According to ML-r2SCAN, Ca3CuAu6Si4 (Pmma) has a solar absorptance at zero transmittance of 43.2 %. At the ML-r2SCAN level, Bi7Sb14Pd4WAu49 (R-3m, no. 166) shows a solar absorptance at zero transmittance of 30.1 %.